Estimated by a model fitted to DFT

{"formula": "AlAs (aluminum arsenide)", "case": "N interstitial defect paired with a C interstitial defect", "xc": "ML-estimated HSE", "E_bind (energy cost of separating the pair) for C_i (q = 0) + N_i (q = 0) ⇌ (C_i-N_i) (q = 0) [eV]": 1.92}
{"formula": "zinc-blende ZnS", "sg": "F-43m", "case": "Sr on Zn's site next to interstitial S", "xc": "ML-estimated HSE", "E_bind (energy cost of separating the pair) for Sr_Zn (q = 0) + S_i (q = +1) ⇌ (Sr_Zn-S_i) (q = +1) [eV]": 0.37}
{"formula": "low quartz (silicon dioxide)", "case": "native O interstitial paired with a F interstitial defect", "xc": "surrogate HSE", "remark": "shallow levels aren't counted", "transition level ε(0/-1) measured down from the CBM [eV]": 4.74}
{"formula": "4H-silicon carbide", "sg": "P6_3mc, #186", "case": "Li interstitial defect paired with Cl replacing C", "xc": "ML-HSE", "remark": "shallow levels aren't counted", "transition level ε(+2/+1) measured from the VBM [eV]": 2.3}
{"formula": "HfO2 (hafnia)", "sg": "Pca2_1, #29", "case": "W replacing Hf paired with W replacing Hf", "xc": "ML-HSE", "remark": "shallow levels aren't counted", "transition level ε(-1/-2) measured from the VBM [eV]": 4.82}
{"formula": "β-gallium(III) oxide", "case": "H interstitial defect paired with a Cl interstitial defect", "xc": "ML-predicted HSE", "E_bind (energy cost of separating the pair) for Cl_i (q = 0) + H_i (q = +1) ⇌ (Cl_i-H_i) (q = +1) [eV]": 0.33}
{"formula": "sapphire (aluminum oxide)", "case": "Cu interstitial defect paired with B replacing Al", "xc": "ML-predicted HSE", "E_bind (energy cost of separating the pair) for B_Al (q = -2) + Cu_i (q = -1) ⇌ (B_Al-Cu_i) (q = -3) [eV]": 1.88}
{"formula": "GaAs", "sg": "F-43m", "case": "Pd migration by the interstitial mechanism, zinc-blende, charge +1", "xc": "surrogate r²SCAN", "migration barrier [eV]": 0.25}
{"formula": "zinc-blende GaSb", "sg": "F-43m", "case": "Br on Sb's site next to Te on Sb's site", "xc": "ML-estimated HSE", "remark": "shallow levels aren't counted", "transition level ε(+3/+1) measured from the VBM [eV]": 0.16}
{"formula": "InGaZnO4 (IGZO)", "sg": "P2/m, #10", "case": "Sc replacing In paired with Li replacing Ga, an ordered alloy", "xc": "ML-predicted HSE", "remark": "shallow levels aren't counted", "transition level ε(-1/-2) measured from the VBM [eV]": 1.14}
{"formula": "cubic diamond (carbon)", "case": "H interstitial defect paired with a Cr interstitial defect", "xc": "ML-HSE", "E_bind (energy cost of separating the pair) for n-type limit, E_F = E_c [eV]": 1.59}
{"formula": "GaN (gallium(III) nitride)", "case": "O interstitial defect paired with Mo replacing Ga", "xc": "ML-estimated HSE", "E_bind (energy cost of separating the pair) for Mo_Ga (q = +1) + O_i (q = 0) ⇌ (Mo_Ga-O_i) (q = +1) [eV]": 1.04}